Surrogate-model predictions

Calculations on Cl in place of one C atom paired with a Li_i interstitial in 4H-SiC with ML-HSE06 (remark: shallow levels aren't counted) yield a E_C − ε(+2/+1) of 0.84 eV.